Calculated results with some random noise added

With approximate HSE06, we obtain for one Li atom in place of a host Zn atom adjacent to substitutional W on the In site in crystalline InGaZnO4, with Ga and Zn ordered in rows a thermodynamic +2/+1 level above the valence band of 1.94 eV. With approximate HSE06, we obtain for a vacancy left by a missing Si atom immediately neighbouring Te on the Si sublattice in diamond cubic Si a position of the -1/-2 level above the VBM of 0.95 eV. Calculations on beryllium at a gallium site next to lithium substituting for gallium in wurtzite GaN [P63mc] with approximate HSE06 (remark: the host may rearrange around Be_Ga–Li_Ga(+1); the host may rearrange around Be_Ga–Li_Ga(0)) yield a +1/0 charge-state transition energy above the VBM of 0.43 eV. With approximate HSE06, we obtain for Si on the Hf site beside Al on the Hf site in baddeleyite-type HfO2 (remark: the host may rearrange around Al_Hf–Si_Hf(+1); the host may rearrange around Al_Hf–Si_Hf(+2)) a +2/+1 level, VBM-referenced of 0.16 eV. Calculations on Ca on Ga's site next to Ti on Ga's site in β-Ga2O3 with approximate HSE06 yield a transition level above valence band (+1/0) of 0.91 eV. Calculations on C on Al's site next to Ga on Al's site in α-Al2O3 with approximate HSE06 (remark: C_Al–Ga_Al(-1) has rearranged away from the named sites; C_Al–Ga_Al(-4) has rearranged away from the named sites; the host may rearrange around C_Al–Ga_Al(-4); C_Al–Ga_Al(-4) may not be converged) yield a position of the -1/-4 level above the VBM of 6.34 eV. Calculations on substitutional N on the O site with an empty O lattice site as its nearest neighbour in zircon-type HfSiO4 with approximate HSE06 (remark: the host may rearrange around N_O–v_O(+6); N_O–v_O(+6) may not be converged) yield a transition level above valence band (+6/+3) of 0.67 eV. With approximate HSE06, we obtain for an empty Ga lattice site with Si at a site normally held by In as its nearest neighbour in CuAu-I ordered InGaAs2 (an ordered alloy) (remark: Si_In–v_Ga can rearrange into a lower defect) a transition level above valence band (-1/-2) of 0.16 eV. With approximate HSE06, we obtain for magnesium replacing a hafnium atom paired with yttrium replacing a zirconium atom in HfZrO4 [Pc] (an ordered alloy) (remark: the host may rearrange around Mg_Hf–Y_Zr(0)) a E(0/-1) − E_VBM of 1.32 eV. Calculations on a single O vacancy with F at a site normally held by O as its nearest neighbour in wurtzite BeO with approximate HSE06 (remark: F_O–v_O(-2) has rearranged away from the named sites) yield a transition level above valence band (-1/-2) of 8.03 eV. Calculations on the P-on-Te substitution immediately neighbouring a single Cl atom replacing Te in zinc-blende ZnTe with approximate HSE06 (remark: the host may rearrange around Cl_Te–P_Te(-2)) yield a ε(0/-2) above the valence band maximum of 2.47 eV. Calculations on a nearest-neighbor pair of P at a Si site and B on the Si site in alpha-quartz SiO2 [P3221] with approximate HSE06 yield a position of the +1/0 level above the VBM of 0.87 eV. With approximate HSE06, we obtain for a complex of an Al atom occupying a Si site and an extra, interstitial C atom in 4H-SiC a location of ε(0/-1) above the valence band edge of 2.08 eV. Calculations on an extra, interstitial H atom in monoclinic ZrO2 [P21/c] with approximate HSE06 yield a transition level above valence band (+1/-1) of 4.11 eV.